Machine-learning estimates:

At the ML-HSE level, Lu$_5$O$_4$(TeO$_3$)$_2$Cl$_3$ in C2/m shows a predicted band gap of 4.8 eV.
At the ML-r²SCAN level, Sc$_6$TcBi$_2$(11$\bar{2}$1) surface in P$\bar{6}$2m shows an adsorption energy of OH by r2SCAN of -2.9 eV.
At the ML-HSE level, Li$_2$Ca$_3$Ge$_3$O$_4$N$_4$ in P222$_1$ shows a predicted band gap of 4.3 eV.
According to ML-r²SCAN, Al in Ir at 750 K has a free energy of segregation to grain boundaries of -0.2 eV.
According to an ML model of a learned potential, amorphous As74Al22Sc4 oxynitride with 24% N has a density of 3.8 g/cm³.
According to ML-r²SCAN, ScRhPdBi in F$\bar{4}$3m has a predicted band gap of 0.0 eV.
According to ML-r²SCAN, Ca$_2$Pt$_3$Al$_9$ in C2/c has a plasma frequency of 2.9 eV.
According to ML-r²SCAN, ZrFe$_2$Ge$_4$ in Immm (remark: without LO-TO splitting) has a highest zone-center phonon frequency of 312 cm-1.
According to ML-r²SCAN, ordered LiMg$_{0.75}$Cd$_{0.25}$H$_3$ in P2$_1$/c has a formation energy of -0.3 eV/atom.
According to ML-r²SCAN, SbPtF$_6$ in P$\bar{1}$ has a formation energy of -1.9 eV/atom.
At the ML-r²SCAN level, BaMg$_2$Zr$_2$O$_7$ in I4/mmm shows a hole mass of 2.0 m_e.
At the ML-r²SCAN+rVV10 level, Pt$_2$OCl$_5$ in C2/m shows a predicted band gap of 0.3 eV.
According to ML-r²SCAN+rVV10, the TaN (110)/1L α-In$_2$Se$_3$ (octahedral In down) junction has a unrelaxed work of separation of 4.5 J/m².
At the ML-HSE06 + SOC level, In0.125Ga0.875N/In0.25Al0.0625Ga0.6875N on Al0.8125Ga0.1875N(0001) (remark: this method failed a lab check) shows an electron barrier from the first layer into the second of -0.3 eV.
At the ML-r²SCAN level, Sc$_5$ZrN$_6$ in C2/m shows a formation energy of -2.2 eV/atom.
At the ML-r²SCAN level, Sc$_4$AsO$_3$ in I4/mmm shows a phonon-limited resistivity at 300 K of 35 μΩ cm.